Estimated by a model fitted to DFT

Ti3SiC2(0001)/V3B2(110) was studied in estimated r2SCAN+rVV10, where its ideal work of separation (W_sep) equals 5.36 J/m².

Hf3Ge2(110)/ThNi2(10-11) was studied in estimated r2SCAN+rVV10, where its ideal work of separation (W_sep) equals 3.52 J/m².